Output of a DFT surrogate for real and hypothetical materials:

Crystal & Method & Remark & ΔE$_{form}$ [eV per atom] \\
\hline
amorphous W79Si9O12 at 2.440 g/cm³ & ML-r2SCAN+rVV10 & a learned potential made the glass & 0.23 \\